Rough figures, taken from calculations and perturbed at random.

Approximate HSE06 transition level below conduction band (+1/0) for O on F's site next to interstitial F in CaF2 (Fm-3m) (remark: O_F–F_i(+1) has rearranged away from the named sites): 7.9 eV.
The approximate HSE06 number for the migration barrier (in all three dimensions) of interstitial chromium diffusion in MgO (magnesium oxide) (1+ charge state, unpaired electrons: 5) is about 0.06 eV.
Entry for substitutional Ga at the Ge site with 7 Ti and 2 Si neighbours (site 6) in the amorphous layer of the a-Ti0.62(Si,Ge)0.38/Si0.5Ge0.5 contact (sample 4): approximate HSE06 (VASP, unrelaxed, k points: 2) shift of the electron barrier = 0.00 eV.
Entry for diffusion of the Ti_{Co}-V_{Co} complex in fluorite-type cobalt disilicide (No. 225): approximate r2SCAN migration barrier (in all three dimensions) = 3.15 eV.
Evaluating the electron barrier from the first layer into the second for the InAs/In0.8125Al0.1875P0.625Sb0.375 heterojunction, strained to GaSb (001) with approximate HSE06+SOC gives 0.72 eV.
Method: approximate r2SCAN with hybrid band edges; property: hole barrier; structure: amorphous B0.6Al0.4O1.5 on monolayer WSe2 (remark: a learned potential made the glass; this method failed its lab check); value: about 4.8 eV.
The lowest energy found relative to the nearest pair (charge +2, 3.9 Å apart) obtained with approximate r2SCAN for F_{O}–F_{O} in rutile (titanium dioxide) (remark: sensitive to the host's soft mode) is about 0.60 eV.
With the approximate r2SCAN functional, the lowest energy found relative to the nearest pair (charge -3, 4.36 Å apart) for V_{Si}–F_{O} in zircon (ZrSiO4) (remark: F_O–v_Si can rearrange into a lower defect) works out to about 2.22 eV.
For reference, the approximate r2SCAN metastable transition level above valence band (+3/+2) for N_{O}–Al_{Ge} in rutile germanium dioxide (No. 136) (remark: Al_Ge–N_O(+3) has rearranged away from the named sites) is 0.5 eV.
When Cmcm NiB(010) on P-6m2 InSe(0001) (remark: this method failed a lab check: a barrier's change between two metals on one substrate) is treated with approximate r2SCAN+rVV10 with HSE06 band edges, the hole barrier is about 1.6 eV.
Note on V_{Ga}–Si_{Ga} in beta-gallium oxide (remark: Si_Ga–v_Ga can rearrange into a lower defect): metastable transition level above valence band (0/-1) with approximate HSE06 is 1.3 eV.
Checked the approximate r2SCAN unrelaxed work of separation for HfO2 with a crystalline HfNbN2 metal gate, with 4.5 O/nm² at the interface (remark: a learned potential made the glass) and got 5.04 J/m².
The short answer is that the approximate r2SCAN+rVV10 with HSE06 band edges conduction offset (film less substrate) for P3121 Te(10-10) on R-3m Ba3Nb2O8(01-15) is about -3.45 eV.
If approximate r2SCAN (VASP, on a learned potential's structure, coarse mesh) is used for the Σ5(310) CSL boundary of Mo (cell enlarged 2-fold) hosting O in interstitial cavity 1, the resulting segregation energy per defect is about -2.18 eV.
